Neural-network predictions for known or invented materials (not calculations):

RhSiSe3 (R-3), neutral Se vacancy, Se-rich by ML-HSE06+D3 → formation energy 2.72 eV
Bi5Te5Pd2Pt3 (Pc), neutral Te vacancy, Te-rich by ML-r2SCAN+rVV10 → formation energy 1.83 eV